Properties predicted by machine learning for real and hypothetical materials (not calculations):

Mn3Cr2Tl(PO4)6 (P1); ML-r2SCAN+U; electron density of states mass: 2.4 m_e
Sc4Be2Cu4Se5S5 (Fmm2); ML-HSE06+SOC; electron density of states mass: 1.5 m_e
Ag5 Cl8 Ga1 (I-4m2, tetragonal); ML-r2SCAN+rVV10; electron density of states mass: 0.4 m_e
Ag1 Np1 Rb1 Te3 (Cmcm, orthorhombic); ML-r2SCAN+rVV10; electron density of states mass: 6 m_e
ordered In0.75Al0.25P (P-43m, cubic); ML-r2SCAN; electron density of states mass: 0.14 m_e
NaCuInF6 (P42nm); ML-r2SCAN; electron density of states mass: 19 m_e
Ba2Fe22O33 (P1); ML-r2SCAN+U; electron density of states mass: 5 m_e
Br2 N2 Zn1 (P-3m1, trigonal); ML-r2SCAN+rVV10; electron density of states mass: 0.7 m_e
Ag1 Se2 Y1 (P2_12_12_1, orthorhombic); ML-r2SCAN; electron density of states mass: 1.7 m_e
Ba1 Ga1 Ge1 P6 Si1 (Cm, monoclinic); ML-r2SCAN; electron density of states mass: 0.9 m_e
Al1 Cd1 Fr2 H8 Rb1 (I4/mcm, tetragonal); ML-r2SCAN; electron density of states mass: 0.7 m_e
Cs1 F6 Sr1 Tl1 (Imma, orthorhombic); ML-r2SCAN; electron density of states mass: 1.0 m_e
Hf1 Mg1 Ni1 O4 (Imma, orthorhombic); ML-r2SCAN+U; electron density of states mass: 1.9 m_e
H12 Li2 N3 Na1 O3 (P-1, triclinic); ML-r2SCAN+rVV10; electron density of states mass: 0.6 m_e
I6 Mg1 Tl4 (Im-3m, cubic); ML-r2SCAN+rVV10; electron density of states mass: 0.7 m_e
As3 Br3 H11 P12 Ru1 (P-1, triclinic); ML-r2SCAN+rVV10; electron density of states mass: 3 m_e
Co3 Cr1 Na6 O11 (Pna2_1, orthorhombic); ML-r2SCAN+U; electron density of states mass: 13 m_e
Br1 Na1 O4 (Cmc2_1, orthorhombic); ML-r2SCAN; electron density of states mass: 0.8 m_e
In1 O5 P1 V1 (P-1, triclinic); ML-r2SCAN+U; electron density of states mass: 6 m_e
F8 Rb1 Sb2 Tl1 (P-1, triclinic); ML-r2SCAN; electron density of states mass: 1.8 m_e
Co2CrGa3(LiO4)6 (P1); ML-r2SCAN+U; electron density of states mass: 15 m_e
NpB2Se6 (C2); ML-r2SCAN+rVV10; electron density of states mass: 8 m_e
O22 Zr9 (P2_1, monoclinic); ML-r2SCAN+U; electron density of states mass: 6 m_e
YEr3Ag4F16 (P2); ML-r2SCAN+U; electron density of states mass: 0.6 m_e